# Machine-learning estimates for possibly hypothetical materials

With ML-r2SCAN, we obtain for AuCu3-type NdPt3 a Debye-averaged speed of sound of 2.18 km/s.